Calculated results with some random noise added

A defect pair of a C substitutional on O and a Hf substitutional on Al in α-aluminum(III) oxide was studied in approximate HSE06 (remark: C_O–Hf_Al(+5) may not be converged; the host may rearrange around C_O–Hf_Al(+5); C_O(+4) may not be converged), where its pairing energy (C$_{O}^{••••}$ + Hf$_{Al}^{•}$ → (C$_{O}$–Hf$_{Al}$)$^{•••••}$, positive means attraction) equals -1.43 eV.
A defect pair of a Be substitutional on Si and an interstitial O atom in 4H-carborundum was studied in approximate HSE06 (remark: Be_Si–O_i can rearrange into a lower defect), where its pairing energy (Be$_{Si}$′ + O$_{i}^{×}$ → (Be$_{Si}$–O$_{i}$)′, positive means attraction) equals 1.32 eV.
Within approximate HSE06, a defect pair of a S substitutional on O and an interstitial K atom in alpha-quartz silicon(IV) oxide (space group No. 154) (remark: S_O–K_i(+1) is lower with its parts further apart) is found to have a pairing energy (S$_{O}^{×}$ + K$_{i}^{•}$ → (S$_{O}$–K$_{i}$)$^{•}$, positive means attraction) of -0.14 eV.
Within approximate HSE06, a divacancy (V2) in elemental silicon (Si) is found to have a pairing energy (neutral defects, positive means attraction) of 2.07 eV.
A defect pair of a Ba substitutional on Hf and an Y substitutional on Hf in m-hafnium(IV) oxide was studied in approximate HSE06 (remark: the host may rearrange around Ba_Hf–Y_Hf(+2); the host may rearrange around Ba_Hf(+1); a lower state of Ba_Hf(+1) may be missing; the host may rearrange around Y_Hf(+1)), where its pairing energy (Ba$_{Hf}^{•}$ + Y$_{Hf}^{•}$ → (Ba$_{Hf}$–Y$_{Hf}$)$^{••}$, positive means attraction) equals 0.19 eV.